{"formula": "RuAl(110) bonded to KBr(110) (rock salt structure)", "xc": "ML-r²SCAN+rVV10", "remark": "this method failed a lab check", "interfacial work of separation [J/m²]": 0.50}
{"formula": "Nd6Hf3TaZn9", "sg": "P4/mmm", "xc": "ML-r2SCAN", "E_form [eV atom⁻¹]": -0.24}
{"formula": "Ca₅Ag₃ in contact with Ge(110)", "xc": "ML-r²SCAN with HSE06 band edges", "remark": "this method failed a lab check", "Ec − EF at the interface [eV]": 0.59}
{"formula": "Ag2 S2 Se1 Sn2", "sg": "C2/m, monoclinic", "xc": "ML-r²SCAN and r²SCAN+rVV10", "total (electronic + ionic) dielectric constant": 42.9}
{"formula": "Al₀.₈₇₅Ga₀.₁₂₅P₀.₆₈₇₅Sb₀.₃₁₂₅/AlP₁₋ₓSbₓ (x = 0.1875) heterojunction, pseudomorphic on Al₀.₃₇₅Ga₀.₆₂₅P(001)", "xc": "ML-HSE06 + spin-orbit coupling", "remark": "this method failed a lab check", "valence-band offset (Al₀.₈₇₅Ga₀.₁₂₅P₀.₆₈₇₅Sb₀.₃₁₂₅ minus AlP₀.₈₁₂₅Sb₀.₁₈₇₅) [eV]": 0.42}
{"formula": "amorphous Si57Te28Ni15 oxynitride with 60% N", "xc": "ML-r²SCAN with HSE06's shift", "remark": "a learned potential made the glass; this method failed a lab check", "estimated Tauc gap energy ET [eV]": 3.02}
{"formula": "Al3 Cu2 Fe1 Ti3 (101̄2)", "sg": "P6̄2m, hexagonal", "xc": "ML-PBEsol", "electron work function [eV]": 4.20}
{"formula": "La4Ru2O3S6", "sg": "Iba2", "case": "(010) surface, from the bulk band edges", "xc": "ML-r2SCAN", "ionization potential [eV]": 4.70}
{"formula": "Al5 S3 Sc3 Te9", "sg": "P1, triclinic", "xc": "ML-r2SCAN", "hole effective mass mh* [m₀]": 1.11}
{"formula": "Mg2 O7 P2", "sg": "C2/c, monoclinic", "case": "V(P) defect", "xc": "ML-r²SCAN with HSE06 band edges", "remark": "further charges may be stable", "acceptor level (0/−) above Ev [eV]": 3.08}
{"formula": "a-B₀.₇Hf₀.₁₇Ti₀.₁₃Ox", "xc": "ML-r²SCAN+rVV10", "remark": "a learned potential made the glass", "mass density ρm [g/cm^3]": 3.64}
{"formula": "cubic Co₂MnSi(110)/tetragonal Zn₃P₂(001)", "xc": "ML-r²SCAN+rVV10 with HSE06 band edges", "remark": "this method failed a lab check", "Ec − EF at the interface [eV]": 0.79}